{"compound": "amorphous As33Sb9Te58", "method": "ML-r2SCAN+rVV10", "remark": "a learned potential made the glass", "formation energy relative to the pure elements [eV/atom]": 0.10}
{"compound": "amorphous Si71Ge18Al11 oxide", "method": "ML-r2SCAN+rVV10", "remark": "a learned potential made the glass", "formation energy relative to the pure elements [eV/atom]": -2.75}